These calculated values have been blurred a little, so none is exact.

We report the approximate r2SCAN (Ansatz, on VASP's structure) segregation energy from the bulk for the As-on-Si substitution with 5 Ti and 3 Si neighbours in the film of the a-Ti0.50Si0.50-on-Si contact (site 7, sample 11) as about -0.50 eV.
The segregation energy from the bulk obtained with approximate HSE06 with spin–orbit coupling for Sb for Si in plane 2 (site 1, with 4 Si as neighbours) at a contact of amorphous Y0.33Si0.67 on Si, sample 2 is -0.65 eV.
The approximate HSE06 with spin–orbit coupling functional places the segregation energy from the bulk for sample 4 of the contact of amorphous Ni0.50Si0.50 on silicon with Si replaced by Ga at plane 2, site 3 (4 Si neighbours) at -0.48 eV.
The segregation energy from the bulk obtained with approximate r2SCAN (VASP, relaxed) for B for Si in plane 2 (site 2, with 4 Si as neighbours) at a contact of amorphous Ni0.50Si0.50 on Si, sample 4 is about 0.0 eV.
The segregation energy from the bulk obtained with approximate r2SCAN (VASP, relaxed) for Si-site Se at the junction of amorphous Ti0.50Si0.50 with Si (sample no. 10, layer 1, site no. 2, local environment: 2 Ti, 2 Si) is about -2.16 eV.
Checked the approximate r2SCAN (Ansatz, unrelaxed) segregation energy from the bulk for the As-doped a-Ti0.50Si0.50/Si contact (wide-cell sample 3, dopant on Si site 1 in plane 2, with 4 Si neighbors) and got -0.47 eV.
In approximate r2SCAN (Ansatz, unrelaxed), the segregation energy from the bulk associated with an amorphous Ti0.50Si0.50 contact on Si (sample 2) with C at void site 3 of the film, next to 1 Ti and 4 Si atoms is about 0.2 eV.
The approximate r2SCAN (VASP, relaxed) result for the segregation energy from the bulk of Se substituted for Ge in an amorphous Ti0.50(Si,Ge)0.50 contact layer on Si0.5Ge0.5 (wide sample 3, site 10, 6 Ti and 1 Ge neighbors) is -2.6 eV.
At the approximate r2SCAN (Ansatz, on VASP's structure, k points: 4) level, the segregation energy from the bulk for Se for Ge in plane 5 (site 3, with 1 Ge and 3 Si as neighbours) at a contact of amorphous Ti0.33(Si,Ge)0.67 on Si0.5Ge0.5, sample 4 is about -0.37 eV.
With the approximate r2SCAN (VASP, relaxed) functional, the segregation energy from the bulk for the Sb-on-Si substitution with 4 Ti and 2 Si neighbours in the film of the a-Ti0.50Si0.50-on-Si contact (site 10, sample 18) works out to about -0.62 eV.
